Estimates, from a fitted model

Columns: ML-estimated lattice constant c [Å]; ML-estimated bulk modulus [GPa]; ML-estimated atomic volume Ω [Å³ per atom]
AgCd3Zr3I20 [P6_3/m]: 13.47 13 39.1
NdSc0.27SbAu0.63 [I4/mmm]: 8.79 75 26.1
LiGdF4 (gadolinium lithium fluoride) [I4_1/a]: 10.05 76 12.34
Au4GeC4 [P63mc]: 8.29 80 15.92
SmHCl0.03Br0.97 [P4/nmm]: 9.57 33 20.7
Y5Si2.11Sb0.89 [P6_3/mcm]: 6.78 71 25.2
Co4LuSrO7 [P31c]: 7.91 120 12.96
PrAl4Si2Ir [P4/mmm]: 11.50 110 18.01
V0.3Nb0.7FeGa [P6_3/mmc]: 6.13 170 14.05
Cd3MnNd [I4mm]: 7.54 61 22.5
TiLi2H6O6 [R-3]: 10.18 39 8.34
Cu2CoKO3F2 [R32]: 12.19 48 13.63
SmFeV2 [P4/nmm]: 8.26 100 17.34
Eu0.3Sc0.7VO4 [I4_1/amd]: 6.15 140 12.73
Ag2EuGe2 [I4/mmm]: 10.87 69 20.8
GdCl2 [P63/mmc]: 11.76 29 26.0
Al2Ba4Te2Se5 [P4/mbm]: 11.41 35 31.5
Sn2ZnMnSb4 [I-4]: 10.87 47 28.6
IrBaGe [P6_3/mmc]: 10.29 53 25.9
Rb2EuNb2ClO7 [P4/mmm]: 13.23 57 17.32
EuGa3Ni [I4mm]: 10.32 73 18.53
PtZn2La2O7 [P-42_1m]: 7.72 150 13.02
Mn3Ga0.85Sb0.15 [I4/mmm]: 5.27 90 14.14
H5SCoC4O3F3 [R-3]: 12.72 17 11.43
FeTe0.92S0.08 [P4/nmm]: 6.93 32 21.7
Ba0.8Sr0.2GaGeH [P3m1]: 5.68 49 21.0
K6Be4Ge6O19 [R-3]: 12.35 63 14.22
Hf0.83Zr0.17SiO4 [I41/amd]: 6.15 240 10.85
Sc2Zn2Sr3Se2O5 [I4/mmm]: 26.28 90 16.38
AlHf4As3 [P6_3/mmc]: 15.54 140 18.73
Pb(OH)2 (lead(II) hydroxide) [P-3m1]: 4.399 20 12.83
LiMg2H7Ni [P63/mmc]: 8.95 45 8.53